Q: What does ML-r2SCAN meta-GGA give for Ge4B (Cmce)?
A: The interband ε2 at 2 eV is 16.2.